Estimates, from a fitted model

Columns: ML-estimated out-of-plane lattice constant [Å]; ML-estimated incompressibility [GPa]; ML-estimated melting point [K]
R-3 ErV6S8 | 9.71 100 1900
trigonal Ba₀.₈₇₂Ca₀.₉₂₄Mn₀.₀₅₉Sr₀.₁₄₇C₂O₆ (P321) | 10.97 64 1300
tetragonal BeNaP (P4/nmm) | 7.13 49 1400
hexagonal Re₂Nb (P6₃/mmc) | 7.57 320 2800
trigonal W₂AlTlO₈ (P3̄m1) | 6.78 48 1300
trigonal Cd₂TbNa₂ (P3̄m1) | 7.36 26 770
tetragonal MnTi₂Sr₂O₇ (P4̄2₁m) | 5.75 120 1800
P-421m C7.92Hg0.08HF6N2O3Os | 8.46 11 470
trigonal Rb₁.₈Cs₀.₂TaO₆ (P3̄m1) | 7.59 32 1100
hexagonal Pb₅In₃BrO₁₂ (P6₃/m) | 7.42 70 1300
hexagonal CoBaAs (P6₃/mmc) | 8.53 60 1400
tetragonal PdH₂Pb₂I₂BrO₂ (I4₁/acd) | 11.64 26 760
rhombohedral CrAg₆NaO₆ (R3̄m) | 11.03 69 1000
tetragonal MnZr₂ (I4/mmm) | 6.83 100 1500
tetragonal CoDySrO₄ (I4/mmm) | 12.36 140 2000
P63/mmc Sr2Mn2Sb2O | 15.68 50 1500
tetragonal RuTeIS₃ (P4/nmm) | 7.90 26 870
tetragonal GdCu₃.₄₉Ga₈.₅₁ (I4/mmm) | 8.98 90 1000
tetragonal Eu₂SbO₂ (I4/mmm) | 14.04 51 1700
tetragonal Al₄CoGd₂Si₂ (I4/mmm) | 15.92 90 1600
tetragonal BeRb₃F₅ (P4/ncc) | 9.11 26 910
rhombohedral PrRbO₂ (R3̄m) | 19.64 75 2000
rhombohedral Mn₀.₂₅Cd₀.₇₅H₂ (R3̄m) | 9.76 36 560
tetragonal Zn₁₁Si₈Pd₁₈ (P4/mbm) | 4.511 160 1300
tetragonal Cd₂AgAlO₄ (I4̄2m) | 8.66 110 1500
tetragonal Al₅Pr₁₀Br₄ (I4/mcm) | 14.54 49 1400
hexagonal K₄Na₆S₅ (P6̄2c) | 6.79 27 1200
tetragonal AlSbO (I4/mmm) | 11.02 57 1300
P-421m Ba2ZnSi2Se6O | 6.91 42 1200
P63/mmc Sr3YbTa2O9 | 11.69 130 2400
rhombohedral GaSbTe₃ (R3̄) | 16.89 28 800
hexagonal Sr₀.₁Ba₀.₉Sn₅ (P6/mmm) | 7.46 39 810